Estimates from a network trained on simulations for materials that may not exist (not simulated directly)

Q: What does ML-r2SCAN give for monoclinic Sr-Sc-Ga-Pd compound Sr2ScGa3Pd12 in Cm?
A: The plasma energy is 3.33 eV.